According to ML-r²SCAN, tetragonal BiIrPt (space group P4/nmm, no. 129) has an ε$_{1}$ at 633 nm of -4.1.
At the ML-r²SCAN level, orthorhombic Ir$_{2}$Ni (space group Immm, no. 71) shows an ε$_{1}$ at 633 nm of -24.6.
According to ML-r2SCAN+rVV10, monoclinic Ca$_{3}$SiNiSb$_{4}$ (space group P2/m, no. 10) has an ε$_{1}$ at 633 nm of 3.3.
At the ML-r²SCAN level, Ba2CuIn7 (space group P-4m2) shows an ε$_{1}$ at 633 nm of -3.8.
At the ML-r²SCAN level, Ti3Pt4W (space group Pmma) shows an ε$_{1}$ at 633 nm of -1.5.
According to ML-r²SCAN, orthorhombic Cu$_{2}$GaScMgHf (space group Cmcm, no. 63) has an ε$_{1}$ at 633 nm of -2.6.
According to ML-r²SCAN, tetragonal Ir$_{4}$Co$_{6}$Al$_{5}$Zr$_{6}$MgCa (space group P4/nmm, no. 129) has an ε$_{1}$ at 633 nm of 8.7.
According to ML-r2SCAN+rVV10, rhombohedral Y$_{3}$LaCa$_{4}$Te$_{8}$ (space group R$\bar{3}$m, no. 166) has an ε$_{1}$ at 633 nm of 2.4.
According to ML-r2SCAN+rVV10, rhombohedral AgRhBa$_{4}$Si$_{2}$ (space group R$\bar{3}$m, no. 166) has an ε$_{1}$ at 633 nm of 1.8.
At the ML-r²SCAN level, tetragonal Au$_{4}$Ti$_{3}$Pr (space group P4/mmm, no. 123) shows an ε$_{1}$ at 633 nm of -2.8.
According to ML-r²SCAN, tetragonal ZrC$_{4}$Ir$_{5}$ (space group P4/mmm, no. 123) has an ε$_{1}$ at 633 nm of 6.0.
At the ML-r²SCAN level, tetragonal PdTi$_{4}$Si (space group P4/mcc, no. 124) shows an ε$_{1}$ at 633 nm of -1.5.
According to ML-r²SCAN, tetragonal Al$_{2}$Zn$_{2}$Ce (space group I4/mmm, no. 139) has an ε$_{1}$ at 633 nm of -0.6.
At the ML-r²SCAN level, orthorhombic AgPd$_{6}$Ti$_{5}$ (space group Cmmm, no. 65) shows an ε$_{1}$ at 633 nm of -1.4.
According to ML-r²SCAN, tetragonal Sn$_{4}$ZnPt$_{3}$La$_{2}$ (space group P$\bar{4}$m2, no. 115) has an ε$_{1}$ at 633 nm of 1.2.
According to ML-r²SCAN, orthorhombic Ga$_{4}$PdNiY$_{2}$ (space group Amm2, no. 38) has an ε$_{1}$ at 633 nm of -0.9.
At the ML-r²SCAN level, hexagonal In$_{2}$Al$_{3}$RhLa$_{3}$ (space group P$\bar{6}$2m, no. 189) shows an ε$_{1}$ at 633 nm of 1.8.
According to ML-r²SCAN, monoclinic InNiTe (space group P2$_{1}$/c, no. 14) has an ε$_{1}$ at 633 nm of 8.3.
At the ML-r²SCAN level, orthorhombic SeNi$_{2}$P$_{3}$ (space group Cmcm, no. 63) shows an ε$_{1}$ at 633 nm of 2.4.
At the ML-r²SCAN level, tetragonal MgPd$_{3}$La$_{2}$P$_{4}$ (space group P$\bar{4}$m2, no. 115) shows an ε$_{1}$ at 633 nm of 6.9.
According to ML-r²SCAN, tetragonal Mo$_{3}$ZnEu$_{2}$KO$_{10}$ (space group P4/nmm, no. 129) has an ε$_{1}$ at 633 nm of 2.5.
According to ML-r2SCAN+rVV10, BaHfSe3 (space group P63/mmc) has an ε$_{1}$ at 633 nm of 8.9.
At the ML-r²SCAN level, orthorhombic Sn$_{2}$Cu$_{3}$Cd$_{3}$ (space group Cmcm, no. 63) shows an ε$_{1}$ at 633 nm of -17.1.
According to ML-r²SCAN, hexagonal As$_{6}$RhSn$_{2}$ (space group P$\bar{6}$2m, no. 189) has an ε$_{1}$ at 633 nm of 6.0.
At the ML-r²SCAN level, Ca3Ni6RuC2 (space group R-3m) shows an ε$_{1}$ at 633 nm of -2.8.
At the ML-r²SCAN level, Ni2Ir (space group Cmcm) shows an ε$_{1}$ at 633 nm of -17.2.
At the ML-r²SCAN level, tetragonal Pt$_{4}$MgCa$_{2}$Si$_{3}$ (space group P$\bar{4}$m2, no. 115) shows an ε$_{1}$ at 633 nm of -8.2.
According to ML-r²SCAN, cubic NiAsSe (space group P2$_{1}$3, no. 198) has an ε$_{1}$ at 633 nm of 9.0.
According to ML-r²SCAN, monoclinic MgNiBa$_{3}$ (space group C2/m, no. 12) has an ε$_{1}$ at 633 nm of -3.6.
At the ML-r²SCAN level, Th3NbSbTe2 (space group P21/c) shows an ε$_{1}$ at 633 nm of 6.6.
At the ML-r²SCAN level, monoclinic Y$_{7}$Fe$_{3}$P$_{2}$IrRu (space group C2/m, no. 12) shows an ε$_{1}$ at 633 nm of 4.0.
According to ML-r²SCAN, Ni13Pt2 (space group P-1) has an ε$_{1}$ at 633 nm of -14.4.